Subject: CsAs4ClO6 ML-estimated static dielectric constant
Hi, the value is 10.7.
Summary
YScIn6O12
ML-estimated relative permittivity: 16
At room temperature the ML-estimated static dielectric constant of K3NaSe1.6S0.4O8 [C2/c] is approximately 6.9.
entry: I3OV | ML-estimated static dielectric constant | 9.3
It is known that Pb4MnF10 has an ML-estimated static dielectric constant of 24.9.
Yes — the room-temperature ML-estimated low-frequency dielectric constant of MgK2O2 is 11.6.